Machine-learning estimates, not calculations

When substitutional Cd on the Zr sublattice next to P replacing an O atom in Hf0.5Zr0.5O2 in hafnia's polar orthorhombic form, with Hf and Zr in alternate (001) planes is calculated with ML-predicted HSE06, the pair binding energy (Cd_Zr(-2) + P_O(-1) → Cd_Zr–P_O(-3)) is 0.09 eV.

We ran estimated HSE on the complex formed by an interstitial Be atom and an interstitial vanadium atom in gallium mononitride and found that its association energy (isolated defects minus complex) for Be_i^•• + vanadium_i^•• → (Be_i–vanadium_i)^•••• is -1.3 eV.

When a vacant O site next to a single In atom replacing Si in sinoite (Si2N2O) is calculated with estimated HSE06, the binding energy associated with In_Si(-1) + v_O(+2) → In_Si–v_O(+1) is 3.1 eV.

We ran ML-estimated HSE06 on interstitial Li next to interstitial O in polar orthorhombic HfO2 and found that its association energy for Li_i(+1) + O_i(-2) → Li_i–O_i(-1) is 0.77 eV.

When the Be_Al-N_O pair in θ-Al2O3 is calculated with surrogate HSE06, the charge-neutral pair binding energy is 1.34 eV.

When a defect pair of vanadium at an interstitial site and In at a substitutional site in c-silicon is calculated with estimated HSE06, the pairing energy ((In(Si)-vanadiumᵢ)¹⁺ formed from In(Si)¹⁻ + vanadiumᵢ²⁺, energy cost of separating the pair) is 1.12 eV.

When a nearest-neighbor pair of substitutional Lu on the B sublattice and a F_N substitution in BN in F-43m is calculated with estimated HSE06, the charge-conserving binding energy for F_N(-1) + Lu_B(0) → F_N–Lu_B(-1) is 2.84 eV.

We ran ML-HSE06 on Ni at an interstitial site paired with the Te_Si substitutional defect at nearest-neighbour distance in 4H-SiC in P63mc and found that its complex binding energy for total charge +2 is 0.18 eV.